Machine-learning estimates, not calculations

formula & space group & case & functional & remark & result \\
\hline
rutile GeO2 & P42/mnm & F on O's site next to interstitial N & ML-HSE & shallow levels aren't counted & trap depth E$_c$ − E$_t$ (+4/+3) 3.67 eV \\
wurtzite GaN & P6$_3$mc, #186 & complex of a gallium interstitial and cobalt in an interstitial position & ML-predicted HSE & shallow levels aren't counted & trap depth E$_c$ − E$_t$ (+2/+1) 0.35 eV \\
alpha-Al2O3 & R-3c & Fe on Al's site next to Li on Al's site & ML-HSE & shallow levels aren't counted & trap depth E$_c$ − E$_t$ (-2/-3) 2.76 eV \\
HfZrO$_4$ & Pc, #7 & complex of manganese replacing hafnium and aluminum replacing hafnium, ordered alloy & ML-estimated HSE & shallow levels aren't counted & trap depth E$_c$ − E$_t$ (-2/-3) 2.55 eV \\
beta-Si$_3$N$_4$ & P6$_3$/m, #176 & complex of strontium replacing silicon and carbon replacing silicon & ML-HSE & shallow levels aren't counted & trap depth E$_c$ − E$_t$ (+1/0) 5.04 eV \\
α-quartz SiO$_2$ & - & complex of sodium in an interstitial position and fluorine in an interstitial position & ML-estimated HSE & shallow levels aren't counted & trap depth E$_c$ − E$_t$ (+1/0) 6.89 eV \\
monoclinic HfO$_2$ & - & complex of a hafnium interstitial and barium replacing hafnium & estimated HSE & shallow levels aren't counted & trap depth E$_c$ − E$_t$ (-2/-3) 0.01 eV \\
monoclinic ZrO$_2$ & - & complex of a vacancy on the oxygen sublattice and tellurium replacing oxygen & ML-estimated HSE & shallow levels aren't counted & trap depth E$_c$ − E$_t$ (+2/+1) 1.14 eV \\
ZB GaAs & - & complex of phosphorus replacing gallium and magnesium replacing gallium & ML-HSE & shallow levels aren't counted & trap depth E$_c$ − E$_t$ (+1/0) 0.25 eV \\
β-Ga2O3 & C2/m & Na on Ga's site next to interstitial Ni & ML-HSE & shallow levels aren't counted & trap depth E$_c$ − E$_t$ (+1/0) 3.39 eV \\
anatase TiO$_2$ & - & complex of lutetium replacing titanium and lanthanum replacing titanium & ML-estimated HSE & shallow levels aren't counted & trap depth E$_c$ − E$_t$ (+1/0) 2.81 eV \\
4H-SiC & - & complex of sodium in an interstitial position and vanadium replacing silicon & ML-estimated HSE & shallow levels aren't counted & trap depth E$_c$ − E$_t$ (+1/0) 1.71 eV \\